Ni3FeIn2(PO4)6 (R3) / ML-HSE06 hybrid DFT / predicted band gap: 0.2 eV
Zn0.9375Mg0.0625O/Ga0.9375Al0.0625N heterostructure (substrate: GaN(0001)) / ML-HSE06 with spin–orbit coupling (remark: this method failed a lab check) / electron barrier from the first layer into the second: 0.3 eV
N2ScSn2Ti3 (P-6m2) / ML-r2SCAN meta-GGA / formation energy: -1.2 eV/atom
LaP (C2/c), gallium substitutional on phosphorus, at the allowed chemical potentials that minimize its formation energy / ML-r2SCAN with HSE06 band edges (remark: further charges may be stable) / formation energy with Fermi level in mid gap: 1.1 eV